Q: What does ML-r²SCAN give for Sc10AlGe3Bi4 [P2_12_12, No. 18]?
A: The unscreened free-carrier plasma energy ħω_p is 1.47 eV.

Task: estimate the ML-r²SCAN result for Al5Mn2Ti [P4/mmm, No. 123].
Answer: unscreened free-carrier plasma energy ħω_p 3.29 eV